A fitted model's guesses for known or invented materials (not simulated directly)

With ML-GGA-PBEsol, we obtain for Sc6V6Fe7HgRu (No. 12) an electrical resistivity at 300 K of 82 μΩ cm. Calculations on GdThSi2Rh2 (No. 156) with ML-r2SCAN meta-GGA yield an electrical resistivity at 300 K of 40.5 μΩ cm. Calculations on CaRhAg4 (No. 51) with ML-r2SCAN meta-GGA yield an electrical resistivity at 300 K of 12.4 μΩ cm. Calculations on LuHf3Be4Sn2Ge5 (No. 63) with ML-r2SCAN meta-GGA yield an electrical resistivity at 300 K of 23.3 μΩ cm. Calculations on Er3NSe2 (P-3m1) with ML-r2SCAN meta-GGA yield an electrical resistivity at 300 K of 42.0 μΩ cm. Calculations on Al3HfP4 (No. 221) with ML-r2SCAN meta-GGA yield an electrical resistivity at 300 K of 17.9 μΩ cm. With ML-r2SCAN meta-GGA, we obtain for NbVW14 (Cmmm) an electrical resistivity at 300 K of 5.1 μΩ cm. Calculations on FeCu8P2Pd8 (No. 37) with ML-r2SCAN meta-GGA yield an electrical resistivity at 300 K of 21.9 μΩ cm.